Estimates from a network trained on simulations (not first-principles results):

ML-HSE06 hybrid DFT run on cesium bismuth bromide perovskite, As replacing Bi (remark: further charges may be stable) finished: (+/0) donor level above the valence band = 0.53 eV